# Learned estimates of DFT results for possibly hypothetical materials

Q: What does ML-DFT-r2SCAN give for Ca2Ni4Sb3As (P-4m2)?
A: The colour CIELAB (L*) is 69.7.